These calculated values have been blurred a little, so none is exact

Crystal  Symmetry  Case  Theory  Remark  Result
monoclinic HfO2  -  Ba on Hf's site next to interstitial Cu  approximate HSE06  -  binding energy (positive if they attract) (Ba_Hf(-2) + Cu_i(-1) → Ba_Hf–Cu_i(-3)) 0.13 eV
4H-SiC  -  Si on C's site next to interstitial O  approximate HSE06  the host may rearrange around Si_C–O_i(+4); Si_C–O_i(+4) may not be converged  binding energy of the complex formed via Si_C(+1) + O_i(+1) + 2 h⁺ → Si_C–O_i(+4) 3.48 eV
InGaZnO4  P2/m  silicon substituting for gallium beside lithium on the zinc site, an ordered alloy  approximate HSE06  -  binding energy of the pair in charge state 0 0.5 eV
sapphire (Al2O3)  -  complex of a calcium atom occupying an aluminum site and gallium at an aluminum site  approximate HSE06  -  transition level for +1/0 relative to the VBM 0.66 eV
hexagonal GaN  -  nearest-neighbour pair of an empty Ga lattice site and the As_N substitutional defect  approximate HSE06  As_N–v_Ga(0) can rearrange into a lower defect; As_N–v_Ga can rearrange into a lower defect  0/-1 level, VBM-referenced 2.03 eV
Hf0.5Zr0.5O2 in hafnia's polar orthorhombic form, with Hf and Zr in alternate (001) planes  -  C on O's site next to La on Zr's site  approximate HSE06  the host may rearrange around C_O–La_Zr(+3); the host may rearrange around C_O(+4)  binding energy (positive if they attract) (C_O(+4) + La_Zr(-1) → C_O–La_Zr(+3)) 1.08 eV